Estimated by a model fitted to DFT

When the Sr3BiN(100)/SiO2(001) [P4_12_12] interface is calculated with ML-predicted r2SCAN+rVV10, the work of separation is 3.1 J/m².